| compound | symmetry | functional | vibrational contribution to the free energy at 600 K [meV per atom] |
|---|---|---|---|
| orthorhombic CeYTi2Si4Mo2C2 | Amm2 | ML-DFT (r2SCAN) | -75 |
| rhombohedral IrCaBa3O6 | R-3c | ML-DFT (r2SCAN) | -98 |
| tetragonal CuKC2 | P4/mmm | ML-DFT (r2SCAN) | -97 |
| CaYO3 | Pnma | ML-r²SCAN+U | -79 |